Learned estimates of DFT results

amorphous Hf0.7Ta0.3O2.15 on monolayer WSe2; ML-r2SCAN with hybrid band edges (remark: a learned potential made the glass; this method failed a lab check); conduction band offset (CBO, barrier for electrons) 1.02 eV
a-Al₀.₇Si₀.₃O₀.₃₇N₀.₈₆/1L-MoTe₂; ML-r2SCAN with hybrid band edges (remark: a learned potential made the glass; this method failed a lab check); conduction band offset (CBO, barrier for electrons) 1.30 eV